Estimated by a model fitted to DFT

ML-estimated r2SCAN+rVV10 gives monoclinic NbSe3(10-1) on a cubic LaH2(111) substrate a work of separation of 1.56 J/m². ML-estimated r2SCAN+rVV10 predicts that hexagonal WN(0001) on a hexagonal Dy(0001) substrate has a work of separation of 5.35 J/m². ML-estimated r2SCAN+rVV10 predicts that R-3m PdCoO2(01-12) on P-62m SrAs(10-10) (remark: this method failed a lab check: work of separation) has a work of separation of 1.78 J/m². ML-estimated r2SCAN+rVV10 gives the La(001)/HfSi2(101) interface (remark: this method has passed no lab check, and failed one on pairs that react) a work of separation of 2.51 J/m². ML-estimated r2SCAN+rVV10 predicts that hexagonal Mo2GaC(0001) on a cubic ZnS(110) substrate (remark: this method failed a lab check: work of separation) has a work of separation of 2.68 J/m². ML-estimated r2SCAN+rVV10 predicts that P21/m TaSe3(001) on Cc Cu2GeSe3(010) (remark: this method failed a lab check: work of separation) has a work of separation of 0.33 J/m². ML-estimated r2SCAN+rVV10 predicts that trigonal Ge2As2Te5(0001) on a hexagonal MoS2(0001) substrate has a work of separation of 0.3 J/m². ML-estimated r2SCAN+rVV10 predicts that rutile IrO2(101) on a cubic MgAg(111) substrate has a work of separation of 3.18 J/m². ML-estimated r2SCAN+rVV10 gives orthorhombic MgGeN2(010) on an orthorhombic Sr2Sn(100) substrate a work of separation of 1.1 J/m². ML-estimated r2SCAN+rVV10 predicts that P-3m1 Ge2Sb2Te5(0001) on P-1 CaGe2O5(10-1) has a work of separation of 0.43 J/m². ML-estimated r2SCAN+rVV10 gives orthorhombic ThS2(001) on a hexagonal WS2(0001) substrate a work of separation of 0.39 J/m². ML-estimated r2SCAN+rVV10 predicts that fcc Co(100) on a trigonal HfTe2(0001) substrate has a work of separation of 1 J/m². ML-estimated r2SCAN+rVV10 predicts that orthorhombic BaPd(010) on a monoclinic TiO(20-1) substrate has a work of separation of 0.86 J/m². ML-estimated r2SCAN+rVV10 predicts that fcc Pd(100) on a tetragonal AgLaOS(102) substrate (remark: this method failed a lab check: work of separation) has a work of separation of 1.86 J/m². ML-estimated r2SCAN+rVV10 gives P63/mcm Hf5Al3N(0001) on Fd-3m Ge(111) (remark: this method failed a lab check: work of separation) a work of separation of 2.79 J/m². ML-estimated r2SCAN+rVV10 predicts that the Pb(001)/Ti-terminated CaTiO3(010) interface (remark: this method failed a lab check: a work of adhesion's change between two substrates) has a work of separation of 0.45 J/m².